Predictions of a model fitted to DFT for materials that may not exist

compound; space group; functional; ideal PCE at 0.5 μm absorber thickness (direct transitions only) [%]
Na2Mg2AsP; P4mm; ML-r²SCAN shifted to the HSE06 gap; 18.7
ordered BaSr₀.₅Ca₁.₅O₂; #6; ML-r²SCAN shifted to the HSE06 gap; 12.5
Bi6TiV2O16; C2; ML-r²SCAN shifted to the HSE06 gap; 0.3
Rb6ZnO4; P63mc; ML-r²SCAN shifted to the HSE06 gap; 5.8
MnPtPb₂S₄O₁₆; #1; ML-r²SCAN+U shifted to the HSE06 gap; 0.4
LiAgHfCl6; P-31c; ML-r²SCAN shifted to the HSE06 gap + SOC; 0.0
Bi₂MgSe₄; #166; ML-r²SCAN+rVV10 shifted to the HSE06 gap; 22.5
SiBCNH₃Cl₅; #11; ML-r²SCAN+rVV10 shifted to the HSE06 gap; 0.0
HfTi₂Zn₃N₆; #4; ML-r²SCAN shifted to the HSE06 gap; 1.1
Sr(OH)Cl; #186; ML-r²SCAN shifted to the HSE06 gap; 0.0
CsRbK₂OCl₂; #107; ML-r²SCAN+rVV10 shifted to the HSE06 gap; 8.8
Na₇TaAlNi₆O₁₈; #2; ML-r²SCAN+U shifted to the HSE06 gap; 17.9
C₁₂H₁₉ScO₇; #4; ML-r²SCAN+rVV10 shifted to the HSE06 gap; 0.0
Cd₂SiO₂S₂; #11; ML-r²SCAN shifted to the HSE06 gap; 1.6
Na₃RuH₇; #136; ML-r²SCAN shifted to the HSE06 gap; 0.1
C18H16I5; P-1; ML-r²SCAN+rVV10 shifted to the HSE06 gap; 18.3
Na₁₆Mg₄CuGe₇S₂₄; #2; ML-r²SCAN shifted to the HSE06 gap; 8.3
C15H19NO3V; P-1; ML-r²SCAN+rVV10 shifted to the HSE06 gap; 0.4
C₂₈H₂₈Br₆Mn₂I₄O₂S₂; #2; ML-r²SCAN+rVV10 shifted to the HSE06 gap; 1.3
Li₂Si₂SnS₆; #12; ML-r²SCAN shifted to the HSE06 gap; 4.0
LiAuF₄; #140; ML-r²SCAN shifted to the HSE06 gap; 0.0
C₃₀H₂₂P₂F₆; #2; ML-r²SCAN+rVV10 shifted to the HSE06 gap; 0.1
HgGd2O2F4; I4/mmm; ML-r²SCAN shifted to the HSE06 gap; 0.0
Cs₃Sc(VO₄)₂; #147; ML-r²SCAN shifted to the HSE06 gap; 0.0
AgYCr2O4; Pbam; ML-r²SCAN+U shifted to the HSE06 gap; 5.6
VO(Pb₂O₇)(PbO₄); #1; ML-r²SCAN+rVV10 shifted to the HSE06 gap; 14.7
Rb₄AsBr; #15; ML-r²SCAN+rVV10 shifted to the HSE06 gap; 15.8
Ac2Ag3GeAt5; P4/mmm; ML-r²SCAN+rVV10 shifted to the HSE06 gap; 20.8
Ba₃Al₄Tl₂S₁₂; #2; ML-r²SCAN+rVV10 shifted to the HSE06 gap; 6.7
PbTiSiO6; P-31c; ML-r²SCAN shifted to the HSE06 gap; 6.2
MoSb₂O₄(TeO₃)₂; #2; ML-r²SCAN+rVV10 shifted to the HSE06 gap; 1.9
BeMn₃CrO₈; #12; ML-r²SCAN+U shifted to the HSE06 gap; 10.9